Machine-learning estimates, not calculations

[estimated HSE06] monoclinic HfO2, nearest-neighbor pair of Cu on the Hf site and Be on the Hf site: stabilization energy of the pair in Be_Hf(-2) + Cu_Hf(-2) → Be_Hf–Cu_Hf(-4) = -0.1 eV